Machine-learning estimates for real and hypothetical materials (not simulated directly)

rhombohedral Tc2O3 (R-3) | ML-HSE06 hybrid DFT | predicted band gap 1.16 eV
triclinic ordered Hf0.875Zr0.125O2 (P1), Cu in an interstitial position (Cu_i) | an ML model of the study of a defect (r2SCAN, against HSE06's band edges) (remark: further charges may be stable) | defect's formation energy in mid-gap, under the growth that favours it 3.33 eV
trigonal Y2TaCrGa5Ru9 (P-3m1) | ML-r2SCAN meta-GGA | shear modulus 88 GPa
rhombohedral Ti13Ni8Sc9 (R3m), (0001) facet | ML-r2SCAN meta-GGA | surface energy 1.66 J/m2